Estimates, from a fitted model

For each compound: ML-estimated energy gap [eV]; ML-estimated Debye temperature [K]; ML-estimated highest phonon frequency [cm^-1]
Zn(YSe$_{2}$)$_{2}$, 1.81 239 245
Cd$_{6}$Ga$_{0.05}$P$_{6.95}$, 1.11 252 363
LaYTe$_{3}$, 0.78 199 176
Cu0.25Li0.75Nb3Bi4O12, 2.43 322 854
KGaGe$_{3}$Se$_{8}$, 2.27 188 325
Rb2Ga2As2S9, 2.58 215 453
chalcopyrite MgGeSb$_{2}$, 0.87 233 279
Cs$_{4}$Fe$_{0.03}$Pb$_{2.97}$SnI$_{12}$, 1.41 110 121
rhombohedral CuFe$_{0.95}$Mn$_{0.05}$O$_{2}$ (R$\bar{3}$m), 1.30 420 678
cubic Nd$_{1.8}$La$_{0.2}$Ru$_{2}$O$_{7}$ (Fd$\bar{3}$m), 0.32 461 676
Rb$_{2}$BaNb$_{2}$S$_{0.7}$Se$_{10.3}$, 1.56 169 363
rhombohedral AgDySe$_{2}$ (R$\bar{3}$m), 1.75 198 180
CaMg2GaN3, 2.89 561 698
TiZnN$_{2}$, 2.49 509 770
Sn$_{0.92}$Pt$_{0.08}$F$_{4}$, 4.44 316 710
PdNi(CN)$_{4}$, 2.66 247 2588
Co$_{0.04}$Ru$_{1.96}$ZnO$_{6}$, 0.17 497 724
Ge2P2Te2O3 (R-3m), 1.44 223 781
K3Ta2Sb0.5As0.5Se11, 1.55 157 323
Ag$_{5}$AsS$_{4}$F$_{2}$, 1.90 172 486
K$_{2}$NbAgO$_{4}$, 3.55 242 813
Na$_{2}$MnTe$_{3}$, 0.92 162 205
Rb$_{2}$Sn(AsSe$_{3}$)$_{2}$, 1.47 160 274
Ba2EuGaTe5 (Cmc21, no. 36), 1.12 154 205